These calculated values have been blurred a little, so none is exact.

Entry for N on O's site next to Y on Zr's site in monoclinic ZrO2 (P21/c): approximate r2SCAN metastable ε(0/+) − E_v = 1.24 eV.
Q: What is the approximate HSE06 metastable ε(3-/2-) − E_v for a pair made of F on the O site and P on the Si site (F_O–P_Si) in orthorhombic Si2N2O (Cmc2_1)? A: 6.45 eV.
We consider a pair made of substitutional As and substitutional Bi (As_Ge–Bi_Ge) in diamond-cubic Ge (Fd-3m), for which the approximate r2SCAN metastable ε(0/+) − E_v is about 0.24 eV.
Evaluating the metastable ε(0/+) − E_v for F on C's site next to vanadium (V, which isn't a vacancy) on Si's site in 4H-SiC (P63mc) with approximate HSE06 gives about 1.49 eV.
As for a Ga vacancy defect (Vac_Ga) in monoclinic InGaZnO4 (P2/m, compositionally ordered alloy) (remark: the host may rearrange around v_Ga(0); v_Ga can rearrange into a lower defect), the metastable ε(-/0) − E_v with approximate r2SCAN comes out at 0.28 eV.
Approximate HSE06 metastable ε(+/2+) − E_v for a pair made of C on the O site and F on the O site (C_O–F_O) in monoclinic HfO2: 3.1 eV.
Approximate r2SCAN puts the metastable ε(0/+) − E_v for a pair made of O on the P site and an In vacancy defect (O_P–Vac_In) in zinc-blende InP (remark: O_P–v_In can rearrange into a lower defect) at -0.51 eV.
